compound & space group & functional & remark & result \\
\hline
Cu(111)/CaF$_{2}$(110) (fluorite structure) interface & - & ML-r²SCAN+rVV10 & this method failed a lab check & work of separation 0.48 J/m^2 \\
inverse perovskite Ti$_{3}$AlN(110)/monoclinic MgWO$_{4}$(110) junction & - & ML-r²SCAN+rVV10 & this method failed a lab check & work of separation 3.19 J/m^2 \\
Ce$_{2}$SiO$_{4}$Te & Pbcm, #57 & ML-HSE06 & - & estimated band gap E$_{g}$ 2.85 eV \\
non-crystalline 73.3BaO–16.3La$_{2}$O$_{3}$–10.5SiO$_{2}$ (mol%) & - & ML-r²SCAN+rVV10 & a learned potential made the glass & formation energy E$_{f}$ -3.17 eV per atom \\